Crystal	Space group	Functional	Interband part of Im ε(ω) at a photon energy of 0.75 eV
Y4Ta3C7	Cm	ML-r2SCAN	19.5
Ca4Zr3Ta9P4	I4mm, #107	ML-r2SCAN	37.5
Ga5Sb3	Fmm2, #42	ML-r2SCAN	73
Mg8Zn2Ga3CuPt6	Cmm2	ML-r2SCAN	66
Ba2PtSi3	Fmmm, #69	ML-r2SCAN	27.8
Mg3Ti6Pd	P-6, #174	ML-r2SCAN	55
NiIrRhSn	F-43m, #216	ML-r2SCAN	34.9
PrIr2Ga2	Fddd, #70	ML-r2SCAN	34.9